Surrogate-model predictions

According to ML-predicted HSE06, the Cl_N-Ti_Al complex in wurtzite AlN (remark: shallow levels aren't counted) has a +2/+1 thermodynamic level (from VBM) of 3.51 eV.